Machine-learning estimates, not calculations

At the estimated HSE level, Be on C's site next to Ge on Si's site in 3C-SiC (F-43m) shows a pair binding energy (E_F at the VBM, isolated defects minus complex) of 0.47 eV.
According to estimated HSE, Hf_Al-K_Al in α-Al2O3 has a pair binding energy (E_F at the CBM, isolated defects minus complex) of -0.21 eV.
At the ML-estimated HSE level, Lu_Hf-Sn_Hf in monoclinic HfO2 shows a pair binding energy (Lu_Hf^{0} + Sn_Hf^{0} ⇌ (Lu_Hf-Sn_Hf)^{0}, isolated defects minus complex) of 0.15 eV.
According to surrogate HSE, Be on Zr's site next to interstitial Fe in monoclinic ZrO2 (P21/c) has a pair binding energy (Be_Zr^{-2} + Fe_i^{+2} ⇌ (Be_Zr-Fe_i)^{0}, isolated defects minus complex) of 2.39 eV.
At the estimated HSE level, C_O-O_i in alpha-quartz SiO2 shows a pair binding energy (C_O^{+1} + O_i^{0} ⇌ (C_O-O_i)^{+1}, isolated defects minus complex) of 5.59 eV.
At the ML-HSE level, P_N-Ti_Ga in GaN shows a pair binding energy (P_N^{0} + Ti_Ga^{0} ⇌ (P_N-Ti_Ga)^{0}, isolated defects minus complex) of 0.19 eV.
At the ML-estimated HSE level, interstitial Co next to interstitial H in diamond cubic Si (Fd-3m) shows a pair binding energy (Co_i^{+1} + H_i^{+1} ⇌ (Co_i-H_i)^{+2}, isolated defects minus complex) of -0.2 eV.
At the ML-estimated HSE level, Ba on Ga's site next to Ga on As's site in zinc-blende GaAs (F-43m) shows a pair binding energy (neutral defects, isolated defects minus complex) of 1 eV.